Crystal & Space group & Method & Birefringence Δn at 589 nm \\
\hline
As3Ba2Be2In32P33Sr2 & P2_1/c & ML-r2SCAN+rVV10 shifted to the HSE06 gap & 0.125 \\
PbInCrCl6 & P-3m1 & ML-r2SCAN+rVV10 shifted to the HSE06 gap & 0.071 \\
SeSr3Te2 & Immm & ML-r2SCAN+rVV10 shifted to the HSE06 gap & 0.0032 \\
CaGeO8V2 & P4/m & ML-r2SCAN shifted to the HSE06 gap & 0.095 \\
BaS5SrTe3W3 & P-1 & ML-r2SCAN+rVV10 shifted to the HSE06 gap & 0.88 \\
BaO4U & Cmmm & ML-r2SCAN shifted to the HSE06 gap with spin–orbit coupling & 0.214 \\
Br4Hf2Hg & C2/m & ML-r2SCAN+rVV10 shifted to the HSE06 gap & 0.93 \\
Bi2F9Rb3 & Pba2 & ML-r2SCAN shifted to the HSE06 gap with spin–orbit coupling & 0.0149 \\
C4H8CdO6 & C2 & ML-r2SCAN+rVV10 shifted to the HSE06 gap & 0.072 \\
AgIn3P2Se2 & P-4m2 & ML-r2SCAN+rVV10 shifted to the HSE06 gap & 0.095 \\
Cu3NbTeSe3 & R3m & ML-r2SCAN shifted to the HSE06 gap & 0.091 \\
Cl10Fe3I4Li6Na & P2_1/c & ML-r2SCAN+U+rVV10 shifted to the HSE06 gap & 0.151 \\
AgCeOP & P4/nmm & ML-r2SCAN shifted to the HSE06 gap & 0.48 \\
MgV4O10 & P-1 & ML-r2SCAN shifted to the HSE06 gap & 0.28 \\
Cu3Sb(MnO4)4 & Pm & ML-r2SCAN shifted to the HSE06 gap & 0.82 \\
K2O8Re & Pnma & ML-r2SCAN shifted to the HSE06 gap & 0.056 \\